trigonal Zn6Cu2Ni [P-3m1]
functional: ML-r2SCAN meta-GGA
plasma frequency: 7.62 eV

tetragonal Co2BaGe2 [I4/mmm]
functional: ML-r2SCAN meta-GGA
plasma frequency: 2.51 eV

monoclinic ScRa5O6 [C2/m]
functional: ML-r2SCAN meta-GGA
plasma frequency: 2.04 eV

monoclinic AlSc4GeP2 [P2/m]
functional: ML-r2SCAN+rVV10
plasma frequency: 3.23 eV

orthorhombic Sr2La2Ni5B8Rh5 [Fmmm]
functional: ML-r2SCAN meta-GGA
plasma frequency: 2.76 eV

orthorhombic In4PdOsSc2 [Amm2]
functional: ML-r2SCAN meta-GGA
plasma frequency: 3.50 eV

Y4Ir3Ga [Pmm2]
functional: ML-r2SCAN meta-GGA
plasma frequency: 2.96 eV

tetragonal Pu2Sr2Sb2OF2 [I4/mmm]
functional: ML-r2SCAN meta-GGA
plasma frequency: 0.64 eV

orthorhombic SnBa4As [Pnma]
functional: ML-r2SCAN meta-GGA
plasma frequency: 0.86 eV

La2Pt4GaSn3 [P-4m2]
functional: ML-r2SCAN meta-GGA
plasma frequency: 4.28 eV

monoclinic Ir5NiCo4 [P2/c]
functional: ML-r2SCAN meta-GGA
plasma frequency: 4.45 eV

V6SnSi [Pm-3]
functional: ML-r2SCAN meta-GGA
plasma frequency: 2.94 eV